According to ML-DD-RSH-CAM, a H_i center in NbYO4 (C2/c, No. 15) (remark: further charges may be stable) has a trap level E_t − E_v (0/−) of 5.08 eV.
According to ML-HSE06, a P_i center in Ca2Ge2TeP4 (I-42d, No. 122) (remark: further charges may be stable) has a trap level E_t − E_v (0/−) of 0.70 eV.